Estimates, from a fitted model

For each compound: ML-estimated total thermal conductivity [W/(m K)]; ML-estimated formation enthalpy [eV/atom]; ML-estimated elastic modulus E [GPa]; ML-estimated Debye temperature [kelvin]; ML-estimated volume per atom V₀ [Å³ per atom]
KBa3Sr4V7Cu3O28 is 1.7 -2.6 79 355 14.81
RbPb2F5 is 0.71 -2.5 39.7 189 18.24
Ca3Mg6Eu5O16F is 3.7 -3.3 189 483 12.52
Pr0.5La0.5 is 11 -0.06 38.5 146 35.9
Rb4I7 is 0.67 -1.3 10.5 97.5 48.6
Fe2CuS4 is 3.9 -0.53 89 341 16.37
ZnGe is 29 0.01 91 308 18.66
ZrSiTe4 is 1.2 -0.63 44.4 183 29.7
SiAg2Se3 is 0.22 -0.34 37.2 178 24.0
Ga1.4Al0.6Te3 is 1.5 -0.59 42.7 196 31.2
Ba3GaSb3 is 0.9 -1.0 45.6 182 37.5
AsCu3Se4Te24V15 is 1.6 -0.49 61 204 23.4
NbCoSi is 11 -0.70 331 557 13.44
Cs2YLuF8 is 1.6 -4.0 54 247 18.51
cubic TiCoBi (space group F-43m, #216) is 13 -0.36 159 320 18.01
Se0.08Te0.92 is 1.2 -0.02 41.1 152 33.0
WSe1.2S0.8 is 38 -0.75 94 239 19.24
CsEu2H2Pd2Br7 is 0.70 -1.5 23.1 137 28.1
CaZnPdSe4 is 1.1 -0.9 47.6 219 23.8
Ba2Zn2Fe2O is 1.2 -0.73 50 188 22.3
BaZrSe3 is 0.79 -1.9 67 223 27.6
Zr1.12Ir0.686Ni0.294Sb0.9 is 5.8 -1.0 178 301 20.0
OsIn3 is 3.4 -0.09 137 264 22.4
KAu3S2 is 1.0 -0.40 18.6 111 25.1
LiTlBr2 is 0.46 -1.3 20.6 135 28.4
Sr4GdB3O10 is 1.5 -3.3 100 408 13.62
LiGaSiSnTe5 is 0.8 -0.44 31.7 172 29.9
MnVSe3 is 1.9 -0.8 64 223 20.0
KCaF3 is 4.4 -3.7 70 419 16.75
Zr4Cd5Se13 is 1.1 -1.1 52 202 25.4
P2Cd8O13 is 3.4 -1.8 95 326 12.98
cubic HfPd2Al0.97In0.03 (space group Fm-3m, #225) is 11 -0.9 78 186 16.05